Surrogate-model predictions for known or invented materials (not first-principles results).

formula; symmetry; functional; remark; estimated band gap [eV]
ErPt6Sc3; R-3c; ML-DFT (r2SCAN); 4f levels left out; 0.00
VScGe; P4/nmm; ML-DFT (r2SCAN); -; 0.00
TlCsTe2SeO9; P-3m1; ML-DFT (r2SCAN); -; 2.05
Co2Re; P6_3/mmc; ML-DFT (r2SCAN); -; 0.00
Au5Nb2Ni; Imma; ML-DFT (r2SCAN); -; 0.00
RhSbTe; P21/c; ML-DFT (r2SCAN); -; 0.16
Zr9Sb10C4; P-6m2; ML-DFT (r2SCAN); -; 0.00
W6Pd2Ca3Ra3O28; I-4; ML-DFT (r2SCAN); -; 1.97
ZnHgCa2S4; I-4; ML-DFT (r2SCAN); -; 2.37
SnCu3Ta3HfF24; P2/c; ML-r2SCAN+rVV10; -; 1.18
AgCu3; I4/mmm; ML-DFT (r2SCAN); -; 0.00
Ta2Ir2C3; R-3m; ML-DFT (r2SCAN); -; 0.00